MgIn4N5 (space group I-4, no. 82)
functional: ML-r²SCAN
vibrational free energy (100 K): 58 meV/atom

Hf14ZrNiO32 (space group P1, no. 1)
functional: ML-r²SCAN
largest atomic moment: 1.3 μB